Surrogate-model predictions

Calculations on Pbam Ru5Si3(100) on Fm-3m YP(100) with surrogate r²SCAN+rVV10 yield a work of separation of 2.51 J/m².